Machine-learning estimates, not calculations

estimated r²SCAN+rVV10 run on cubic SiGe (110) with an orthorhombic perovskite SrNbO3 (100) overlayer (remark: this method failed a lab check: work of separation) finished: work of separation W_sep = 1.94 J/m²